Machine-learning estimates, not calculations

ML-r2SCAN+rVV10 run on hexagonal Pt2B(10-10) on top of trigonal NiTe2(0001) finished: work of separation = 1.5 J/m²
ML-r2SCAN+rVV10 run on hexagonal HfB2(10-11) on top of fluorite-type DyH2(111) finished: work of separation = 2.3 J/m²
ML-r2SCAN+rVV10 run on cubic TaIr3(100) on top of rhombohedral PdCoO2(01-15) finished: work of separation = 4.2 J/m²
ML-r2SCAN+rVV10 run on Pm-3m ScPt3(111) on Fd-3m LaRh2(111) finished: work of separation = 3.6 J/m²